Q: What does ML-r2SCAN and r2SCAN+rVV10 give for AgCd2InSe4 (I-42m)?
A: The electronic permittivity is 7.34.

Task: estimate the ML-r2SCAN with HSE06's shift result for a-(SiO2)0.953(Na2O)0.047 (remark: a learned potential made the glass; this method failed a lab check).
Answer: estimated Tauc gap 7.42 eV

Task: estimate the ML-r2SCAN with hybrid band edges result for a-Si0.6Nb0.4O2.2 deposited on GaAs (remark: a learned potential made the glass; this method failed a lab check).
Answer: electron barrier 1.29 eV

Q: What does ML-r2SCAN+rVV10 give for ZrNb5InAs (Pmm2)?
A: The bulk modulus is 165 GPa.

Q: What does an ML model of the study of adsorption in HSE06+D4 (starting from r2SCAN's structures) give for the (100) surface plane of Ti2AlB (P21/m)?
A: The adsorption energy of H by HSE06+D4 is -1.08 eV.

Task: estimate the ML-DFT-PBEsol result for the (114) surface plane of Zr3Ga2CrAs3 (I4/mmm).
Answer: surface energy 1.27 J/m2

Task: estimate the ML-r2SCANh result for Cu8GeTe6 (Pna21).
Answer: estimated band gap 0.89 eV

Task: estimate the ML-DFT-r2SCAN result for a-(Lu2O3)0.786(SiO2)0.214 (remark: a learned potential made the glass).
Answer: static dielectric constant 14.0

Q: What does ML-DFT-r2SCAN give for CuPd2S3 (P-3m1) (remark: without LO-TO splitting)?
A: The top optical phonon is 354 cm-1.

Q: What does ML-DFT-r2SCAN give for crystalline W3Ir in contact with a-ZrO2 (remark: a learned potential made the glass)?
A: The unrelaxed work of separation is 3.26 J/m².

Q: What does ML-r2SCAN+rVV10 give for the (01-1) surface of Gd3Lu2AlCrS10 (P1)?
A: The surface energy is 0.86 J/m2.

Task: estimate the ML-DFT-r2SCAN result for Zn2VN3 (Cmc21) (300 K).
Answer: isotopically pure lattice thermal conductivity 27.8 W/(m K)

Task: estimate the ML-GW (G₀W₀@r2SCAN) result for LaAl3Sb4 (P-43m).
Answer: estimated band gap 1.05 eV

Task: estimate the ML-DFT-r2SCAN result for amorphous Ta45Ga38Y17 oxide (remark: a learned potential made the glass).
Answer: formation energy -2.86 eV/atom

Q: What does ML-DFT-r2SCAN give for a neutral Pb vacancy in PbPdF4 (I4/mcm) (Pb-rich)?
A: The defect formation energy is 5.00 eV.

Task: estimate the ML-DFT-r2SCAN result for paired Ga-on-Sc and Sc-on-Ga antisites in LiSc4ZnGaSe8S (P-1) (charge: 0).
Answer: energy to exchange two nearby atoms 0.99 eV